Estimates for ideal, clean interfaces

| Formula | Functional | Remark | W_sep [J/m²] |
|---|---|---|---|
| film of tetragonal BaNb₇O₉ (001) on cubic RbAu (100) | estimated r²SCAN+rVV10 | this method failed a lab check: work of separation | 0.8 |
| film of cubic NbO (100) on trigonal PtTe₂ (0001) | estimated r²SCAN+rVV10 | - | 1.58 |
| F-43m AlSb(111)B on Immm CsS(010) | estimated r²SCAN+rVV10 | - | 0.54 |
| P-6m2 TaN(11-20) on P-62m Pt2Ge(10-10) | estimated r²SCAN+rVV10 | - | 3.46 |
| film of hexagonal WC (101̄0) on orthorhombic SrCaSi (001) | estimated r²SCAN+rVV10 | this method failed a lab check: work of separation | 2.06 |
| P4/mbm Hf3Si2(100) on R-3m AgScO2(01-12) | estimated r²SCAN+rVV10 | this method failed a lab check: work of separation | 2.39 |
| film of hexagonal TiB₂ (101̄1) on trigonal TiSe₂ (0001) | estimated r²SCAN+rVV10 | - | 0.85 |
| film of tetragonal TiGa₃ (001) on orthorhombic AlGaN₂ (100) [wurtzite (11-20)] | estimated r²SCAN+rVV10 | this method failed a lab check: work of separation | 2.89 |
| P63/mmc Mg(10-11) on P213 CoSi(100) | estimated r²SCAN+rVV10 | - | 2.36 |
| P63/mmc Hf(0001) on I4/mcm Zr2Ni(211) | estimated r²SCAN+rVV10 | - | 3.71 |
| film of tetragonal MoSi₂ (101) on hexagonal BN (0001) | estimated r²SCAN+rVV10 | this method failed a lab check: work of separation | 0.42 |
| P42/mnm SnO2(101) on Pnma LaFeO3(110) | estimated r²SCAN+rVV10 | - | 2.07 |
| film of cubic DyNiSb (100) on tetragonal Sr₂TiO₄ (001) | estimated r²SCAN+rVV10 | - | 1.26 |
| film of cubic Ca (111) on cubic Mo (110) | estimated r²SCAN+rVV10 | - | 2.38 |
| Ir (111) in contact with PbWO₄ (101) (scheelite structure) | estimated r²SCAN+rVV10 | this method failed a lab check: a work of adhesion's change between two substrates | 0.79 |
| film of tetragonal Ti₅Te₄ (110) on trigonal La₂O₃ (011̄1) | estimated r²SCAN+rVV10 | this method failed a lab check: work of separation | 1.41 |
| film of cubic YbHg (110) on hexagonal Ti₂InN (101̄0) | estimated r²SCAN+rVV10 | - | 1.63 |
| film of hexagonal ScB₂ (0001) on cubic TaN (100) | estimated r²SCAN+rVV10 | - | 4.62 |
| Pm-3m CoAl(110) on I4/mmm Y2BiO2(101) | estimated r²SCAN+rVV10 | - | 1.6 |
| CuZn (110) in contact with MgTiO₃ (0001) (ilmenite structure) | estimated r²SCAN+rVV10 | this method failed a lab check: a work of adhesion's change between two substrates | 0.77 |
| film of SnSe (010) (Cmcm) on orthorhombic InOF (101) | estimated r²SCAN+rVV10 | - | 0.52 |
| P-3m1 HfTe2(0001) on P21/m Ta2Se3(10-1) | estimated r²SCAN+rVV10 | - | 0.33 |
| film of cubic HoHg (110) on cubic Li₃Sb (110) | estimated r²SCAN+rVV10 | this method failed a lab check: work of separation | 1.35 |
| film of tetragonal NbAs (001) on rhombohedral PtCoO₂ (112̄0) | estimated r²SCAN+rVV10 | - | 4.6 |
| film of hexagonal MoC (101̄1) on cubic KCl (110) | estimated r²SCAN+rVV10 | this method failed a lab check: work of separation | 0.58 |
| film of hexagonal WN (101̄2) on TaN (101̄0) (P6̄m2) | estimated r²SCAN+rVV10 | - | 3.7 |
| I-43d Cu15Si4(110) on Fm-3m Rb2PtCl6(110) | estimated r²SCAN+rVV10 | this method failed a lab check: work of separation | 0.82 |
| film of orthorhombic ScGe (010) on cubic CdSe (100) | estimated r²SCAN+rVV10 | this method failed a lab check: work of separation | 1.07 |
| film of cubic Cs (110) on tetragonal Hf₂Si (211) | estimated r²SCAN+rVV10 | - | 0.74 |
| film of orthorhombic Pt₂Ge₃ (100) on cubic Au (100) | estimated r²SCAN+rVV10 | - | 2.59 |
| Im-3m Fe(110) on P-42m AgIn5Se8(001) | estimated r²SCAN+rVV10 | this method failed a lab check: work of separation | 1.76 |
| film of tetragonal Co₂B (101) on trigonal MgCl₂ (0001) | estimated r²SCAN+rVV10 | this method failed a lab check: work of separation | 0.38 |